Estimated by a model fitted to DFT

With estimated HSE06, we obtain for the Mg_Si-Sn_Hf complex in zircon-type HfSiO4 a binding energy of the pair in charge state +2 of 0.35 eV.

With ML-predicted HSE06, we obtain for one N atom in an interstitial position in the first coordination shell of a single N interstitial in monoclinic HfO2 (space group P21/c) (remark: shallow levels aren't counted) a (-4/-6) level measured from the valence band maximum of 4.27 eV.

Calculations on the first-neighbour pair formed by a vacancy on the La sublattice and the Zn-on-La substitution in hexagonal La2O3 with surrogate HSE06 (remark: shallow levels aren't counted) yield a transition level below conduction band (-4/-6) of 0.11 eV.

Calculations on one H atom in an interstitial position and Cu substituting for Zr side by side in HfZrO4 (space group Pc) (an ordered alloy) with ML-estimated HSE06 yield a fixed-charge binding energy for Cu_Zr(-3) + H_i(+1) → Cu_Zr–H_i(-2) of 1.36 eV.

With ML-predicted HSE06, we obtain for Na replacing a Ga atom beside C substituting for Ga in wurtzite GaN a binding energy (positive if they attract) (between neutral defects) of 4.46 eV.

Calculations on Br atom at an interstitial site with charge -1 in BeO (wurtzite) with ML-HSE06 yield a diffusion barrier of 1.89 eV.

With ML-estimated HSE06, we obtain for Be on Ga's site next to Cl on As's site in zinc-blende GaAs a binding energy for E_F pinned at the valence band's top of 0.89 eV.

With ML-HSE06, we obtain for Te on the N site paired with interstitial O in wurtzite AlN (remark: shallow levels aren't counted) a +2/+1 charge-state transition energy above the VBM of 0.94 eV.

With ML-predicted HSE06, we obtain for Cd on the In sublattice and Zn on the In sublattice on neighbouring sites in CuAu-I ordered InGaAs2 (an ordered alloy) a reaction energy gain for Cd_In(-1) + Zn_In(-1) + h⁺ → Cd_In–Zn_In(-1) of -0.1 eV.

Calculations on the La_Ge substitutional defect and substitutional Ga on the Si site side by side in zinc-blende SiGe (an ordered alloy) with ML-estimated HSE06 yield a binding energy (Fermi level at the valence band's top) of 0.79 eV.

Calculations on Se migration by the interstitial mechanism in SrTiO3 (space group I4/mcm) (tetragonal, charge +2) with ML-estimated r2SCAN yield a long-range migration barrier of 1.38 eV.

Calculations on Cd on La's site next to P on Al's site in rhombohedral LaAlO3 with ML-HSE06 yield a complex binding energy for total charge +2 of 0.27 eV.

With surrogate HSE06, we obtain for the F-on-Si substitution adjacent to the V_Si defect in 4H-SiC (remark: shallow levels aren't counted) a thermodynamic charge transition level (+2/+1) from the valence band of 0.65 eV.

With ML-predicted r2SCAN, we obtain for Ru_int, q = +3 in InP (zinc-blende) a migration barrier of 1.55 eV.

Calculations on one H atom in an interstitial position paired with Be at a site normally held by Zn at nearest-neighbour distance in sphalerite ZnSe with ML-predicted HSE06 (remark: shallow levels aren't counted) yield a +1/-1 thermodynamic level (from VBM) of 1.74 eV.

With ML-estimated HSE06, we obtain for Ca at a Sn site beside a Ba atom occupying a Sn site in rutile SnO2 (remark: shallow levels aren't counted) a thermodynamic -2/-3 level above the valence band of 2.15 eV.

With ML-predicted HSE06, we obtain for the nearest-neighbour pair of B occupying one Al site and one Ti atom in place of a host Al atom in zinc-blende AlAs (space group F-43m) a binding energy (Fermi level at the conduction band's bottom) of 0.08 eV.

Calculations on the Ag_Zn-P_O pair in wurtzite ZnO with ML-predicted HSE06 (remark: shallow levels aren't counted) yield a transition level above valence band (-1/-2) of 2.46 eV.

With estimated HSE06, we obtain for F at an interstitial site immediately neighbouring one C atom in place of a host S atom in bulk 2H-WS2 a pair binding energy at total charge -1 of 0.55 eV.

Calculations on a calcium atom occupying a silicon site next to scandium replacing a silicon atom in orthorhombic Si2N2O with surrogate HSE06 yield a binding energy (positive if they attract) (Ca_Si(+1) + Sc_Si(+1) → Ca_Si–Sc_Si(+2)) of 1.06 eV.

With ML-predicted HSE06, we obtain for the Sb interstitial [+1] in β-Ga2O3 an energy barrier for diffusion (excluding formation) of 0.61 eV.

Calculations on the first-neighbour pair formed by the O_i defect and one Al atom in place of a host C atom in diamond with estimated HSE06 (remark: shallow levels aren't counted) yield a location of ε(+1/0) above the valence band edge of 1.25 eV.

With ML-estimated HSE06, we obtain for the Li_Si-O_Si pair in alpha-quartz SiO2 (space group P3221) (remark: shallow levels aren't counted) a transition level above valence band (+2/+1) of 0.53 eV.

With ML-r2SCAN, we obtain for Pt(i) in charge state 0 in zinc-blende BAs a migration barrier of 1.15 eV.

Calculations on a complex of interstitial Ge and interstitial K in germanium with ML-HSE06 (remark: shallow levels aren't counted) yield a +3/+1 thermodynamic level (from VBM) of 0.11 eV.

With ML-estimated HSE06, we obtain for sulfur in place of one oxygen atom paired with titanium replacing an yttrium atom in bixbyite Y2O3 (remark: shallow levels aren't counted) an energy of the +5/+3 transition above the valence band top of 0.78 eV.

Calculations on a complex of H at an interstitial site and substitutional Ba on the Zr site at nearest-neighbour separation in monoclinic ZrO2 with ML-predicted HSE06 yield a complex binding energy, Ba_Zr(-2) + H_i(+1) → Ba_Zr–H_i(-1) of 0.71 eV.

Calculations on the nearest-neighbour configuration of the Sn-on-Ge substitution and Cu at an interstitial site in rutile GeO2 with estimated HSE06 (remark: shallow levels aren't counted) yield a thermodynamic charge transition level (+3/+2) from the valence band of 0.1 eV.

Calculations on Sr on Si's site next to interstitial Li in Si-I with ML-HSE06 (remark: shallow levels aren't counted) yield a ε(+2/+1) above the valence band maximum of 0.02 eV.

With surrogate r2SCAN, we obtain for vacancy-mediated Li diffusion in TiSi2 (space group Fddd) (C54, on Ti's site, paired with a vacancy of Ti) a migration barrier of 3.11 eV.

Calculations on In on Zn's site next to W on Zn's site in zinc-blende ZnS with ML-predicted HSE06 (remark: shallow levels aren't counted) yield an energy of the +3/+2 transition above the valence band top of 1.16 eV.

Calculations on Si at an In site beside substitutional Sc on the In sublattice in bixbyite In2O3 (space group Ia-3) with ML-HSE06 yield an energy released by the reaction Sc_In(+1) + Si_In(+1) → Sc_In–Si_In(+2) of 0.34 eV.